Surrogate-model predictions

SiO2 in P3221, N migration by the interstitial mechanism, α-quartz, charge +1 | surrogate hybrid DFT (HSE06) | migration barrier 1.58 eV
rhombohedral YOF in R3̄m, diffusion of yttrium-site lutetium via yttrium vacancies, charge state -3 | ML-estimated DFT (r2SCAN) | migration barrier 3.18 eV
corundum Al₂O₃ in R3̄c, migration of the arsenic interstitial, charge state +1 | surrogate DFT (r2SCAN) | migration barrier 2.28 eV
CaF2 in Fm-3m, Re migration by the interstitial mechanism, fluorite-type, charge +1 | ML-DFT (r2SCAN) | migration barrier 1.93 eV
4H-SiC in P6₃mc, migration of the chlorine interstitial, charge state +3 | ML-estimated DFT (r2SCAN) | migration barrier 2.19 eV
ZrO2 in P21/c, B migration by the interstitial mechanism, monoclinic, charge +1 | surrogate hybrid DFT (HSE06) | migration barrier 1.4 eV
YF3 in Pnma, Ga migration by the interstitial mechanism, orthorhombic, charge +1 | ML-DFT (r2SCAN) | migration barrier 0.92 eV
rutile GeO₂ in P4₂/mnm, migration of the platinum interstitial, charge state +2 | ML-predicted DFT (r2SCAN) | migration barrier 1.28 eV